Machine-learning estimates, not calculations

- diamond cubic Si (Fd-3m), complex of Cr at an interstitial site and the W_Si substitutional defect at nearest-neighbour separation: ML-estimated HSE06 binding energy (positive if they attract) (Fermi level at the conduction band's bottom) 0.92 eV
- bixbyite Y2O3, interstitial N atom, q = +1: ML-r2SCAN diffusion barrier 1.74 eV
- β-Ga2O3, extra, interstitial Co atom beside a Fe atom occupying a Ga site: surrogate HSE06 charge-conserving binding energy for Fe_Ga(0) + Co_i(+1) → Fe_Ga–Co_i(+1) 0.18 eV
- diamond-cubic Ge (Fd-3m), B substituting for Ge adjacent to O substituting for Ge: ML-predicted HSE06 energy released by the reaction B_Ge(-1) + O_Ge(+1) → B_Ge–O_Ge(0) 0.4 eV